Estimates, from a fitted model

ML-estimated ΔH_f [eV/atom]
NaLaSe$_{2}$O$_{8}$, -1.8
Be$_{0.08}$Mg$_{0.92}$O, -3.1
BIO$_{3}$, -1.4
K9In3HgBr2Cl18, -1.8
P6$_{3}$/mmc ZrAl$_{1.65}$Pt$_{0.35}$, -0.80
H5Sb, 0.27
CeC, -0.47
MnTe$_{2}$Rh$_{2}$O$_{9}$, -1.2
KHoCl$_{4}$, -2.5
Li$_{3}$S, -1.2
Cs$_{4}$S$_{3}$, -1.2
K$_{2}$LaAs$_{3}$Ge, -0.77
P6$_{3}$/mmc Sn$_{5}$Os$_{2}$, -0.07
V0.9Fe1.1O3, -2.1
Mn3Co2O6, -1.8
TmSi3H15, -0.06